Machine-learning estimates, not calculations

According to surrogate r2SCAN+rVV10, ZrW₂(110) on a Hf₅Si₃(101̄0) substrate has a work of separation of 6.04 J m⁻². At the surrogate r2SCAN+rVV10 level, Cu₃Sn(021) on a ThGe(100) substrate shows a work of separation of 2.11 J m⁻². At the surrogate r2SCAN+rVV10 level, P63/mcm Hf5Al3N(10-10) on F-43m GaAs(110) (remark: this method failed a lab check: work of separation) shows a work of separation of 2.08 J m⁻². According to surrogate r2SCAN+rVV10, Pd(100) on a HoS(100) substrate has a work of separation of 2.91 J m⁻².